{"compound": "H4C2N4OF2", "space_group": "Amm2", "method": "ML-HSE06 hybrid DFT", "electronic part of the relative permittivity (εel)": 2.3}